Surrogate-model predictions

formula, space group, case, functional, remark, result
zinc-blende GaAs, F-43m, interstitial iron atom complexed with an interstitial iron atom, ML-hybrid DFT (HSE06), shallow levels aren't counted, (2+/+) defect level above the top of the valence band 0.49 eV
α-GaN, -, interstitial carbon atom complexed with an interstitial vanadium atom, ML-hybrid DFT (HSE06), shallow levels aren't counted, (3+/2+) defect level above the top of the valence band 0.81 eV